Machine-learning estimates, not calculations

| crystal | method | remark | interfacial work of separation [J/m2] |
|---|---|---|---|
| fcc Cu(110)/rhombohedral RbLaO$_{2}$(10-14) | ML-predicted r2SCAN+rVV10 | this method failed a lab check: work of separation | 1.21 |
| Cmcm DyCl3(001) on R-3 Ba2BiSbO6(01-12) | ML-predicted r2SCAN+rVV10 | - | 0.33 |